Machine-learning estimates, not calculations

Within ML-estimated r²SCAN+rVV10, P21/c Pd7Se2(001) on Pm-3m BaNbO3(100) is found to have a work of separation of 1.7 J/m². Within ML-estimated r²SCAN+rVV10, Sc2O2S (0001) covered by NbAs2 (20-1) (remark: this method failed a lab check: work of separation) is found to have a work of separation of 0.6 J/m². SrY2O4 (100) covered by K2PdCl6 (111) was studied in ML-estimated r²SCAN+rVV10, where its work of separation equals 0.6 J/m². Within ML-estimated r²SCAN+rVV10, Co2Si (100) covered by NbAs (001) is found to have a work of separation of 5.2 J/m². Within ML-estimated r²SCAN+rVV10, NiPS3 (001) covered by ZnO (11-20) is found to have a work of separation of 0.4 J/m². Ag (001)/CeO2 (110) was studied in ML-estimated r²SCAN+rVV10 (remark: this method failed a lab check: a work of adhesion's change between two substrates), where its work of separation equals 0.9 J/m². Sb2Se3 (101) covered by TaAs (103) was studied in ML-estimated r²SCAN+rVV10 (remark: this method failed a lab check: work of separation), where its work of separation equals 0.6 J/m². Within ML-estimated r²SCAN+rVV10, CaCrO4 (100) covered by cubic GeTe (111) is found to have a work of separation of 0.4 J/m². Within ML-estimated r²SCAN+rVV10, HfTe3 (001) covered by TaN (10-10) (P-6m2) is found to have a work of separation of 0.5 J/m². ScPd3 (100) covered by Fe (100) was studied in ML-estimated r²SCAN+rVV10, where its work of separation equals 4.1 J/m². Within ML-estimated r²SCAN+rVV10, Na (110)/Ti-terminated Ti3SiC2 (0001) (remark: this method has passed no lab check, and failed one on pairs that react) is found to have a work of separation of 1.3 J/m². Fm-3m Al(110) on P-3m1 SnS2(0001) was studied in ML-estimated r²SCAN+rVV10 (remark: this method failed a lab check: work of separation), where its work of separation equals 1.4 J/m². Bi2GeO5 (100) covered by AlInN2 (010) [wurtzite (10-10)] was studied in ML-estimated r²SCAN+rVV10, where its work of separation equals 1.5 J/m². La(111) on Nb-ended NbB2(0001) (aluminium diboride structure) was studied in ML-estimated r²SCAN+rVV10 (remark: this method has passed no lab check, and failed one on pairs that react), where its work of separation equals 3.1 J/m². Within ML-estimated r²SCAN+rVV10, NbIr3 (110) covered by WB2 (0001) is found to have a work of separation of 5.9 J/m². Within ML-estimated r²SCAN+rVV10, P4/mbm Nb3B2(100) on P63/mmc BaAgSb(10-12) (remark: this method failed a lab check: work of separation) is found to have a work of separation of 2.1 J/m². Be (0001)/Al2SiO5 (101) was studied in ML-estimated r²SCAN+rVV10 (remark: this method failed a lab check: a work of adhesion's change between two substrates), where its work of separation equals 1 J/m². Within ML-estimated r²SCAN+rVV10, GdNbO4 (110) covered by Li (110) (remark: this method failed a lab check: work of separation) is found to have a work of separation of 1.6 J/m². Within ML-estimated r²SCAN+rVV10, PtSn (10-11) covered by Rh (100) is found to have a work of separation of 3.5 J/m². CaS (100) covered by ScSi (001) was studied in ML-estimated r²SCAN+rVV10 (remark: this method failed a lab check: work of separation), where its work of separation equals 0.7 J/m². P63/mmc SrAgP(0001) on Pnma LaAsTe(001) was studied in ML-estimated r²SCAN+rVV10, where its work of separation equals 1.7 J/m². Within ML-estimated r²SCAN+rVV10, LaS (100) covered by ZrAl3 (001) is found to have a work of separation of 1.9 J/m². P4/mmm FeNi(100) on Pm-3n Cr3Si(100) was studied in ML-estimated r²SCAN+rVV10, where its work of separation equals 5 J/m². Within ML-estimated r²SCAN+rVV10, Cr(110) on Al2SiO5(001) (andalusite structure) (remark: this method failed a lab check: a work of adhesion's change between two substrates) is found to have a work of separation of 1.6 J/m².